Predictions of a model fitted to DFT for possibly hypothetical materials.

* Nd3Bi6At3S8O4 (P21/m): ML-r2SCAN modulus of rigidity 19.9 GPa
* copper manganese zirconium sulfide Cu2MnZrS4 (I-42m, tetragonal), Ni-on-Mn substitution: ML-r²SCAN+rVV10 with HSE06 band edges (remark: further charges may be stable) charge-state transition level (1−/0) referenced to the VBM 1.51 eV
* Dy6Ni2Sn intermetallic (Immm, orthorhombic), (017) surface: ML-r2SCAN E_surf 1.12 J/m^2
* Sb62Te32Ge6 glass: ML-r²SCAN+rVV10 (remark: a learned potential made the glass) formation energy E_f 0.07 eV per atom
* TaN(10-10) (P-6m2)/tetragonal Cu2WS4(001): ML-r²SCAN+rVV10 (remark: this method failed a lab check) work per unit area to separate the interface into two free surfaces 0.34 J/m^2
* magnesium titanium zinc oxide MgTi2Zn2O7 (P-1, triclinic), Cl-on-O substitution: ML-r²SCAN with HSE06 band edges (remark: further charges may be stable) charge-state transition level (0/1+) referenced to the VBM 3.74 eV
* LiBaCa2Sc2GaAs2O5 (I-4m2): ML-r2SCAN K_0 89 GPa
* Mo (Im-3m), dilute Pt solute: ML-r2SCAN solution energy relative to the elemental solute 0.33 eV
* Ba7V3FeTe7O36(0001) (P-6m2, hexagonal): ML-r²SCAN+U E_surf 0.68 J/m^2
* cesium lithium vanadium oxide Cs2Li3VO4 (Ibam, orthorhombic): ML-r²SCAN+U modulus of rigidity 22.8 GPa
* Hf3MgMn2Bi2S12 (Immm, orthorhombic): ML-r²SCAN+rVV10 average LTC at room temperature excluding isotope scattering, from r2SCAN Boltzmann transport calculations 1.89 W m-1 K-1
* RbLiNpTe9S3 (P1, triclinic): ML-r²SCAN+rVV10 effective mass of a hole (m*_h) 1.18 m0